Compound; Space group; System; Functional; Result
ScSiTe3; P-31m; -; ML-r2SCAN+D4; κ_L (avg., isotopically pure, 300 K, r2SCAN-BTE) 5 W/(m K)
K2MgSnS4; I-4; temperature: 300; ML-r2SCAN; κ_L (avg., isotopically pure, 300 K, r2SCAN-BTE) 0.8 W/(m K)
Cs4 O3 Pd2 Se13 W6; No. 187; temperature: 300; ML-r2SCAN+rVV10; κ_L (avg., isotopically pure, 300 K, r2SCAN-BTE) 2.6 W/(m K)
SrCa2CdO4; R-3m; temperature: 300; ML-r2SCAN; κ_L (avg., isotopically pure, 300 K, r2SCAN-BTE) 7 W/(m K)
K4HfCu2Te6S; P1; temperature: 300; ML-r2SCAN+rVV10; κ_L (avg., isotopically pure, 300 K, r2SCAN-BTE) 0.4 W/(m K)
Cd2Zn2TeSe3; C2; -; ML-r2SCAN+rVV10; κ_L (avg., isotopically pure, 300 K, r2SCAN-BTE) 5 W/(m K)
Al35 As18 Ga1 P18; No. 6; temperature: 300; ML-r2SCAN; κ_L (avg., isotopically pure, 300 K, r2SCAN-BTE) 39 W/(m K)
indium gallium nitride InGa3N4; No. 156; at T = 300 K; ML-r2SCAN+rVV10; phonon thermal conductivity of the isotopically pure crystal 92 W/(m K)
As6 Bi2 Fr1 Ga2 Rb1; No. 31; temperature: 300; ML-r2SCAN+rVV10; κ_L (avg., isotopically pure, 300 K, r2SCAN-BTE) 1.2 W/(m K)
Sr2CaSn2Hg3TeP8; P-1; -; ML-r2SCAN+rVV10; κ_L (avg., isotopically pure, 300 K, r2SCAN-BTE) 1.1 W/(m K)
AgIn4BTe8; I4/mcm; at 300 K; ML-r2SCAN+rVV10; phonon thermal conductivity of the isotopically pure crystal 0.8 W/(m K)
B6 Mg4 O12 Se1; No. 217; at T = 300 K; ML-r2SCAN; phonon thermal conductivity of the isotopically pure crystal 16 W/(m K)
Cs2 H4 O6 Te1; No. 15; at T = 300 K; ML-r2SCAN+rVV10; phonon thermal conductivity of the isotopically pure crystal 1.1 W/(m K)
RaSrCaSeO6; F-43m; temperature: 300; ML-r2SCAN; κ_L (avg., isotopically pure, 300 K, r2SCAN-BTE) 2.1 W/(m K)
B1 Li2 Rb1 S6 Tl2; No. 122; temperature: 300; ML-r2SCAN; κ_L (avg., isotopically pure, 300 K, r2SCAN-BTE) 0.5 W/(m K)
sodium scandium titanium sulfide Na3Sc2TiS6; No. 12; -; ML-r2SCAN; κ_L (avg., isotopically pure, 300 K, r2SCAN-BTE) 4 W/(m K)
S2 Sc2 Te1; No. 71; -; ML-r2SCAN+rVV10; κ_L (avg., isotopically pure, 300 K, r2SCAN-BTE) 7 W/(m K)
rubidium palladium fluoride Rb2PdF4; No. 123; at T = 300 K; ML-r2SCAN; phonon thermal conductivity of the isotopically pure crystal 1.2 W/(m K)
monoclinic lutetium oxide fluoride; -; -; ML-r2SCAN; κ_L (avg., isotopically pure, 300 K, r2SCAN-BTE) 8 W/(m K)
Gd2 Hf1 Li10 O15 Pa2; No. 5; at T = 300 K; ML-r2SCAN; phonon thermal conductivity of the isotopically pure crystal 1.9 W/(m K)
Br3 Gd3 K1 N1 O2; No. 69; at T = 300 K; ML-r2SCAN; phonon thermal conductivity of the isotopically pure crystal 1.7 W/(m K)
yttrium gold oxide YAuO3; No. 57; at T = 300 K; ML-r2SCAN; phonon thermal conductivity of the isotopically pure crystal 9 W/(m K)
Li5Y5Al4Si2P4N20; I-4; temperature: 300; ML-r2SCAN; κ_L (avg., isotopically pure, 300 K, r2SCAN-BTE) 5 W/(m K)
sodium lithium bromide NaLiBr2; No. 62; at T = 300 K; ML-r2SCAN; phonon thermal conductivity of the isotopically pure crystal 0.8 W/(m K)
As1 Cu1 O1 Se1; No. 14; temperature: 300; ML-r2SCAN+rVV10; κ_L (avg., isotopically pure, 300 K, r2SCAN-BTE) 1.4 W/(m K)
scandium europium oxide Sc2Eu4O9; No. 165; at T = 300 K; ML-r2SCAN; phonon thermal conductivity of the isotopically pure crystal 4 W/(m K)
Ca3 Cr2 O18 Se6; No. 167; at T = 300 K; ML-r2SCAN; phonon thermal conductivity of the isotopically pure crystal 2.5 W/(m K)
aluminum oxide Al3O5; No. 12; -; ML-r2SCAN+rVV10; κ_L (avg., isotopically pure, 300 K, r2SCAN-BTE) 26 W/(m K)
N1 S3 Sc3; No. 62; at T = 300 K; ML-r2SCAN; phonon thermal conductivity of the isotopically pure crystal 4 W/(m K)
CsCuMgS2; I-4m2; at 300 K; ML-r2SCAN; phonon thermal conductivity of the isotopically pure crystal 1.6 W/(m K)
rubidium platinum selenide RbPt2Se3; No. 164; -; ML-r2SCAN; κ_L (avg., isotopically pure, 300 K, r2SCAN-BTE) 2.3 W/(m K)
Al1 At3 O12 Sn1 Ta4; No. 122; at T = 300 K; ML-r2SCAN; phonon thermal conductivity of the isotopically pure crystal 3.2 W/(m K)